Estimated by a model fitted to DFT

[estimated HSE06] ordered Hf0.5Zr0.5O2 (No. 7), lithium-on-hafnium substitution paired with interstitial chromium, ordered alloy: pairing energy (isolated defects minus complex) for (Li(Hf)–Cr(i))′ formed from Li(Hf)′′′ + Cr(i)^{••} = 2.39 eV
[ML-predicted HSE06] romarchite (tin monoxide), cadmium-on-tin substitution paired with a zirconium-on-tin substitution (remark: shallow levels aren't counted): transition level (0/2−) above Ev = 0.45 eV